Estimated by a model fitted to DFT

We ran ML-predicted HSE06 on O-site Si neighboring a vanadium interstitial in B4 zinc oxide (remark: shallow levels aren't counted) and found that its charge-state transition level (2+/+) referenced to the VBM is 1.93 eV. We ran surrogate r2SCAN on S_i diffusion in tetragonal zirconium dioxide (2- charge state) and found that its migration barrier is 1.31 eV.